Machine-learning estimates, not calculations

NaCl-type ThP(100) with a 3C-Ag(100) overlayer was studied in ML-predicted r2SCAN+rVV10, where its ideal work of separation equals 1.67 J m-2.